Machine-learning estimates, not calculations

1. MoGe2(001) [Pnma]/AlAs(110) [F-43m] interface: ML-predicted r2SCAN+rVV10 (remark: this method failed a lab check: work of separation) interfacial work of separation 1.69 J m⁻²
2. Ir(110) [Fm-3m]/BaSiF6(11-20) [R-3m] interface: ML-predicted r2SCAN+rVV10 (remark: this method failed a lab check: work of separation) interfacial work of separation 0.49 J m⁻²
3. Li(110) [Im-3m]/Pd3S(001) [Cmcm] interface: ML-predicted r2SCAN+rVV10 interfacial work of separation 3 J m⁻²
4. Cu3Ge(001) [Pmmn]/HfTe2(0001) [P-3m1] interface: ML-predicted r2SCAN+rVV10 interfacial work of separation 0.76 J m⁻²
5. TmTl(110) [Pm-3m]/YH2(111) [Fm-3m] interface: ML-predicted r2SCAN+rVV10 interfacial work of separation 1.49 J m⁻²
6. PtSb(10-10) [P63/mmc]/WS2(0001) [P63/mmc] interface: ML-predicted r2SCAN+rVV10 (remark: this method failed a lab check: work of separation) interfacial work of separation 0.3 J m⁻²
7. Cu2ZnSiS4(010) [Pmn21]/Bi2Te2S(0001) [R-3m] interface: ML-predicted r2SCAN+rVV10 interfacial work of separation 0.3 J m⁻²
8. ScPO4(110) [I41/amd]/Rb2HgO2(001) [I4/mmm] interface: ML-predicted r2SCAN+rVV10 interfacial work of separation 0.29 J m⁻²
9. W(110) [Pm-3n]/TiNiSn(110) [F-43m] interface: ML-predicted r2SCAN+rVV10 (remark: this method failed a lab check: work of separation) interfacial work of separation 4.11 J m⁻²
10. HfW2(110) [Fd-3m]/ZnF2(110) [P42/mnm] interface: ML-predicted r2SCAN+rVV10 (remark: this method failed a lab check: work of separation) interfacial work of separation 1.94 J m⁻²
11. Fm-3m CaS(100) on R-3m AgScO2(01-12): ML-predicted r2SCAN+rVV10 interfacial work of separation 0.69 J m⁻²
12. TaP(103) [I41md]/BeS(110) [F-43m] interface: ML-predicted r2SCAN+rVV10 (remark: this method failed a lab check: work of separation) interfacial work of separation 0.49 J m⁻²
13. Sr3SnO(100) [Pm-3m]/ZnGa2Te4(001) [I-4] interface: ML-predicted r2SCAN+rVV10 (remark: this method failed a lab check: work of separation) interfacial work of separation 1.61 J m⁻²
14. BaWO4(001)–TiN(001) interface: ML-predicted r2SCAN+rVV10 (remark: this method failed a lab check: a work of adhesion's change between two substrates) interfacial work of separation 0.78 J m⁻²
15. Ta2N(11-2-1) [P-31m]/SrGa4(101) [I4/mmm] interface: ML-predicted r2SCAN+rVV10 interfacial work of separation 2.51 J m⁻²
16. Ta3B2(110) [P4/mbm]/Ta2Ni(110) [I4/mcm] interface: ML-predicted r2SCAN+rVV10 interfacial work of separation 5.53 J m⁻²